In place of calculations or measurements, all entries below give a machine-learned model's estimate of what the named method would yield. Some random noise has been added.

According to ML-HSE06, the defect-defect binding energy for a pair of adjacent defects in Si3N4 (P63/m) comprising interstitial Hf and interstitial Li (remark: all defects neutral) equals 0.6 eV.
According to ML-HSE06, the pair stabilization energy (energy saved by combining two neutral defects into a neutral complex) for an interstitial Pt atom captured by an empty Si lattice site in α-quartz SiO2 equals 8.8 eV.
With ML-HSE06, the pair binding energy for the nearest-neighbour pair of substitutional S on the As site and an extra Sc atom between lattice sites in InGaAs2 (P-4m2) (remark: all defects neutral) is 0.4 eV.
Checked the ML-HSE06 defect-defect binding energy for a complex of Si substituting for As and a single P atom replacing In at nearest-neighbour separation in InGaAs2 (P-4m2) (remark: all defects neutral) and got about 1.6 eV.
With exchange and correlation described by ML-HSE06, the pair stabilization energy (energy saved by combining two neutral defects into a neutral complex) for the nearest-neighbour pair of the V_As defect and one Co atom in place of a host Ga atom in In0.5Ga0.5As, with In and Ga in alternate (001) planes (the real alloy is mostly random) is 0.45 eV.
If you need the binding energy (separated minus paired, all defects neutral) for the nearest-neighbour configuration of the Cl_i defect and an extra Al atom between lattice sites in rhombohedral LaAlO3, ML-HSE06 gives 4.2 eV.
For a complex of the Co-on-Al substitution and substitutional Te on the As site at nearest-neighbour separation in AlAs, the neutral-state binding energy expected from ML-HSE06 is 0.8 eV.
Property: complex binding energy (sum of the two neutral formation energies minus that of the neutral pair); system: As on the O sublattice paired with substitutional Au on the Si site at nearest-neighbour distance in hafnon, HfSiO4; ML-HSE06 value: about 4.5 eV.
